Learned estimates of DFT results for possibly hypothetical materials (not simulated directly)

## GaSb/InAs0.5P0.5 on AlSb(001)
ML-HSE06 + spin-orbit coupling results
remark: this method failed a lab check
valence-band offset (GaSb minus InAs0.5P0.5): 0.63 eV

## GaAs0.9375P0.0625/Al0.1875Ga0.8125As heterostructure grown on GaAs(110)
ML-HSE06 + spin-orbit coupling results
remark: this method failed a lab check
valence-band offset (GaAs0.9375P0.0625 minus Al0.1875Ga0.8125As): 0.08 eV